Machine-learning estimates for materials that may not exist (not first-principles results).

Crystal, Space group, Functional, Remark, Result
hexagonal TaB2(10-11)/orthorhombic PtF4(110) stack, -, ML-r²SCAN+rVV10 with HSE06 band edges, this method failed a lab check, electron barrier 1.40 eV
TlHfS2Cl, P2_1/m, ML-r²SCAN+rVV10, -, hole mass 0.70 m_e